ML estimates for real and hypothetical materials (not first-principles results)

ML-RPBE gives Cr4GaB4(001) in Pmmn, #59 a DFT (RPBE) adsorption energy for H* of -0.2 eV.

ML-HSE06 gives KAlP in C2/m, #12 a predicted band gap of 1.2 eV.

ML-r2SCAN gives a dilute Ti dopant in body-centered cubic niobium a solution enthalpy referenced to the pure solute element of 0.2 eV.

ML-r2SCAN predicts that Zr4In8Ga4Co12Ag3Au9 in I4/mmm, #139 has a predicted band gap of 0.0 eV.